Estimated by a model fitted to DFT

Q: What does estimated DFT-HSE06 give for Ta on Sn's site next to interstitial Mn in rutile SnO2 in P42/mnm (remark: shallow levels aren't counted)?
A: The trap depth E_c − E_t (4+/5+) is 2.48 eV.

Q: What does ML-estimated DFT-HSE06 give for a hafnium–silicon defect pair (Hf_{Zn}–Si_{O}) in IGZO (InGaZnO4) in P2/m, #10 (ordered alloy) (remark: shallow levels aren't counted)?
A: The trap depth E_c − E_t (2+/4+) is 1.8 eV.

Q: What does ML-estimated DFT-HSE06 give for an indium–selenium defect pair (In_{Ti}–Se_{O}) in rutile titanium dioxide (remark: shallow levels aren't counted)?
A: The trap depth E_c − E_t (3+/5+) is 2.98 eV.

Task: estimate the estimated DFT-HSE06 result for a sodium–strontium defect pair (Na_{Zr}–Sr_{Zr}) in monoclinic zirconium dioxide (remark: shallow levels aren't counted).
Answer: trap depth E_c − E_t (−/0) 4.54 eV

Task: estimate the estimated DFT-HSE06 result for an aluminum–selenium defect pair (Al_{Hf}–Se_{O}) in hafnia (HfO2) in Pca21, #29 (remark: shallow levels aren't counted).
Answer: trap depth E_c − E_t (+/3+) 4.47 eV

Task: estimate the ML-predicted DFT-HSE06 result for a silicon–chromium defect pair (Si_{B}–Cr_{i}) in zinc blende boron nitride (remark: shallow levels aren't counted).
Answer: trap depth E_c − E_t (−/0) 0.39 eV

Task: estimate the estimated DFT-HSE06 result for a titanium–nickel defect pair (Ti_{Zr}–Ni_{i}) in zircon (ZrSiO4) (remark: shallow levels aren't counted).
Answer: trap depth E_c − E_t (−/0) 2.28 eV

Q: What does ML-predicted DFT-HSE06 give for a barium–molybdenum defect pair (Ba_{W}–Mo_{W}) in 2H-tungsten diselenide (remark: shallow levels aren't counted)?
A: The trap depth E_c − E_t (3−/2−) is 0.1 eV.